Crystal; Symmetry; Functional; m_e* [m_0]
Ti2FePtSb2; I4/mmm; ML-DFT (r2SCAN); 1.44
KFePbH6; No. 216; ML-DFT (r2SCAN); 2.49
FeGe4O10; No. 30; ML-r²SCAN+U; 4.3
FrC3H2S; P-1; ML-DFT (r2SCAN); 1.37
La2Ag2SnAs8S9; No. 12; ML-DFT (r2SCAN); 0.64
Rb2CeAg2Se4; No. 12; ML-r²SCAN+rVV10; 29
K3Pb2Br7; No. 156; ML-r²SCAN+rVV10; 0.56
C13H14BrNO3; C2; ML-r²SCAN+rVV10; 6.8
KLiCu2Cl4; I222; ML-r²SCAN+rVV10; 0.64
MgFe2SbPS9; No. 164; ML-r²SCAN+U; 1.11
Ag2PO4; No. 2; ML-DFT (r2SCAN); 3.6
CaSiN2; P21/c; ML-DFT (r2SCAN); 0.62
AsP3Pd2; No. 15; ML-DFT (r2SCAN); 0.29
Sr2AuRhO6; No. 12; ML-DFT (r2SCAN); 5.6
NaSnS(AsS4); C2/c; ML-DFT (r2SCAN); 0.62
Y4ThTlCoS9; No. 19; ML-DFT (r2SCAN); 5.8